Surrogate-model predictions

| Compound | Symmetry | Case | Functional | Remark | Transition level above valence band (+1/-1) [eV] |
|---|---|---|---|---|---|
| anatase TiO2 | I4_1/amd | P-for-Ti substitution complexed with a Mn interstitial defect | surrogate hybrid DFT (HSE06) | shallow levels aren't counted | 3.51 |